| Crystal | Symmetry | System | Theory | Remark | Result |
|---|---|---|---|---|---|
| Cr | Im-3m | dilute Ru solute | ML-DFT-r2SCAN | - | solution enthalpy referenced to the pure solute element 0.41 eV |
| BaTa2O6 | Pbam | (100) surface | ML-DFT-r2SCAN | - | N adsorption energy (r2SCAN) 2.45 eV |
| TaS2/1L-GaSe contact | - | - | ML-r2SCAN+rVV10 with HSE06 band edges | this method failed a lab check | barrier height ΦBn 2.45 eV |
| BaNaSb | P4/nmm, #129 | - | ML-r2SCAN+rVV10 | - | conduction-band effective mass 0.36 m₀ |
| monolayer InSe on CoSi2(110) | - | - | ML-r2SCAN+rVV10 with HSE06 band edges | this method failed a lab check | barrier height ΦBn 0.51 eV |
| GaSb3Zr5 | P63/mcm, #193 | Ga_Sb + Sb_Ga antisite pair, charge: 0 | ML-DFT-r2SCAN | - | swap energy ΔE_swap for two nearby atoms 1.17 eV |
| Tm on AlGaN2(000-1) | - | - | ML-r2SCAN with HSE06 band edges | this method failed a lab check; 4f levels left out | barrier height ΦBn 1.43 eV |
| MgPd5 | P-62m, #189 | - | ML-DFT-r2SCAN | - | predicted band gap Eg 0.00 eV |
| ScAu deposited on ZnSe (001) | - | - | ML-DFT-r2SCAN | - | interfacial energy -0.51 J m⁻² |
| NRuO5 | C2/c | - | ML-r2SCAN+rVV10 | - | predicted band gap Eg 0.17 eV |
| MgS/Sn0.0625Ge0.9375 interface on Si0.25Ge0.75(001) | - | - | ML-HSE06 + SOC | this method failed a lab check | ΔEv (MgS relative to Ge0.9375Sn0.0625) -2.49 eV |
| Ag3Al4GaLu2 | R3, #146 | - | ML-DFT-r2SCAN | - | predicted band gap Eg 0.00 eV |